Values estimated by a neural network for possibly hypothetical materials.

Compound & Symmetry & Case & Functional & Remark & Result \\
\hline
a-(HfO2)0.67(TiO2)0.27(SiO2)0.06 & - & - & ML-r2SCAN & a learned potential made the glass & low-frequency dielectric constant 19.9 \\
Ga0.875Al0.125As/GaAs heterostructure on Ge(110) & - & - & ML-HSE06 with spin–orbit coupling & this method failed a lab check & valence band discontinuity ΔE_v (positive if higher in Al0.125Ga0.875As) -0.07 eV \\
tetragonal GaMoO4 & #109 & (110)-oriented surface, from the bulk band edges & ML-r²SCAN+U & - & VBM depth below vacuum 7.03 eV \\
hexagonal Zr3N4 & #176 & neutral Vac(Zr) defect, Zr-rich & ML-r2SCAN & - & formation energy E_f 9.85 eV \\